Approximate values from a learned model (not first-principles results):

When LaMg2Ir (Cmcm) is calculated with ML-r2SCAN meta-GGA, the B0 is 62 GPa.

When AcBiCd2O6 (R3) is calculated with ML-r2SCAN meta-GGA, the isotopically pure average lattice thermal conductivity at 300 K (r2SCAN, BTE) is 2.98 W/m-K.

We ran ML-r2SCAN meta-GGA on TiIr on GaN(000-1) and found that its interfacial energy is 0.26 J m⁻².

When BaLuCuTe2Se (Cmcm) is calculated with ML-HSE06 hybrid DFT, the estimated band gap is 1.24 eV.

When the tantalum pentoxide (100)–strontium(111) interface is calculated with ML-r²SCAN+rVV10 (remark: this method failed a lab check), the reversible work per unit area to separate the interface into two free surfaces is 1.62 J m⁻².

We ran ML-r²SCAN with hybrid band edges on Ga₀.₉Nb₀.₁O₁.₆ in contact with gallium nitride (remark: a learned potential made the glass; this method failed a lab check) and found that its conduction-edge offset (insulator minus the semiconductor) is 0.66 eV.

We ran ML-r2SCAN meta-GGA on Au and Ca on each other's sites in Ca2AuN (Cmcm) (charge: 0) and found that its energy cost of swapping two nearby atoms is 2.63 eV.

We ran ML-r²SCAN+rVV10 with HSE06 band edges on monolayer SnSe on Rh(100) (remark: this method failed a lab check) and found that its barrier height ΦBn is 0.42 eV.

When amorphous N85Si12Hf3 oxynitride with 32% N is calculated with ML-r²SCAN+rVV10 (remark: a learned potential made the glass), the density is 3.21 g/cc.

We ran ML-r²SCAN with HSE06's shift on amorphous ScYOx (Sc:Y = 63:37) (remark: a learned potential made the glass; this method failed a lab check) and found that its estimated optical band gap (Tauc) is 5.39 eV.

We ran ML-r2SCAN meta-GGA on NdCu9Sn4 (I4/mcm) and found that its heat of formation is -0.15 eV atom⁻¹.

We ran ML-r²SCAN+rVV10 on InZn₂LiTe₄ (I4̄2m, tetragonal) and found that its B0 is 39.3 GPa.